ML estimates for known or invented materials (not simulated directly):

Formula	Symmetry	Case	Method	Remark	Result
Zn6ZrS8	P-6	-	ML-DFT (r2SCAN)	-	conduction-band effective mass 1.51 m0
rhombohedral Zr₆N₅	R3̄m, rhombohedral	-	ML-DFT (r2SCAN)	-	formation enthalpy -1.79 eV/atom
1L-PbI₂ supported on Cu (111)	-	-	ML-r²SCAN+rVV10 with HSE06 band edges	this method failed a lab check	n-type Schottky barrier -0.14 eV
rhombohedral MoB₂ (101̄1) on top of α-NdB₃O₆ (101̄)	-	-	ML-r²SCAN+rVV10 with HSE06 band edges	this method failed a lab check; 4f levels left out	n-type Schottky barrier 3.45 eV
monoclinic NbO(AsO₄)	Cc, monoclinic	-	ML-DFT (r2SCAN)	without LO-TO splitting	maximum zone-center phonon frequency (no LO-TO splitting) 1004 cm^-1
hexagonal Nb₃Te₄ (101̄0) on top of zinc-blende BN (110)	-	-	ML-r²SCAN+rVV10 with HSE06 band edges	this method failed a lab check	n-type Schottky barrier 2.35 eV
Na4Mo2P2Pd2S6O11	C2/m	-	ML-DFT (r2SCAN)	-	bulk modulus 29.3 GPa
interface of AlGaSb (Al content 62.5%) with SiSn (Sn content 9.375%) on a (110) GaAs substrate	-	-	ML-HSE06 + SOC	this method failed a lab check	conduction-band edge of Si₀.₉₀₆₂₅Sn₀.₀₉₃₇₅ above that of Al₀.₆₂₅Ga₀.₃₇₅Sb 0.03 eV
orthorhombic LaOS (201) on top of cubic CoAl₂O₄ (100)	-	-	ML-r²SCAN+rVV10	this method failed a lab check	work of separation W_sep 2.24 J/m²
rhombohedral TbDyTe₂(0001) slab	R3̄m, rhombohedral	-	an ML model of the study of adsorption in HSE06 (starting from r²SCAN+rVV10's structures)	-	S adsorption energy (HSE06) -2.86 eV
monolayer WSe2 on Ag(111)	-	-	ML-r²SCAN+rVV10 with HSE06 band edges	this method failed a lab check	n-type Schottky barrier 0.53 eV
Au	-	dilute limit of Ni doping	ML-DFT (r2SCAN)	-	enthalpy of solution from the pure element 0.54 eV
orthorhombic Ti₄BeNb₃Cu₂	Immm, orthorhombic	-	ML-r²SCAN+rVV10	-	plasma energy 3.33 eV
orthorhombic BaY₂O₄	Pnma, orthorhombic	-	ML-DFT (r2SCAN)	-	direction-averaged coefficient of linear thermal expansion (CLTE) at 300 K 9.7 10⁻⁶/K
cubic LaB₆ (111) on top of high-temperature BaSiO₃ (001)	-	-	ML-r²SCAN+rVV10 with HSE06 band edges	this method failed a lab check	n-type Schottky barrier 1.82 eV
monoclinic KTaSb₂O₆	Pc, monoclinic	-	ML-hybrid DFT (HSE06)	-	ε∞ 4.10
orthorhombic Hg₃P₄	Fdd2, orthorhombic	-	ML-r²SCAN+rVV10	-	shear modulus G 19.8 GPa
olivine-type Ca₂GeO₄	-	Ge-site Sb (Sb_Ge)	ML-DD-RSH-CAM	further charges may be stable	(0/−) acceptor level above the valence band 5.84 eV
hafnium zirconium lutetium silicon oxynitride glass (Hf₀.₅₁Zr₀.₂₉Lu₀.₁₂Si₀.₀₈O₀.₉₉N₀.₆₃₃)	-	-	ML-r²SCAN+rVV10	a learned potential made the glass	mass density 8.14 g/cm^3
MnSb2Se4	C2/m	-	ML-r²SCAN+rVV10	-	conduction-band effective mass 0.35 m0
Fm-3m Xe(100) on F-43m AlP(110)	-	-	ML-r²SCAN+rVV10 with HSE06 band edges	-	valence-band edge of Xe above that of AlP -1.98 eV
amorphous Ti66W28Si6	-	-	ML-DFT (r2SCAN)	a learned potential made the glass	mass density 8.46 g/cm^3
tetragonal Ni₄Be₁₀AgGa₅S₂₀	I4̄, tetragonal	-	ML-DFT (r2SCAN)	-	bulk modulus 89 GPa
amorphous Ti50Zn26Zr21Si3 oxide	-	-	ML-r²SCAN+rVV10	a learned potential made the glass	formation energy E_f -3.06 eV/atom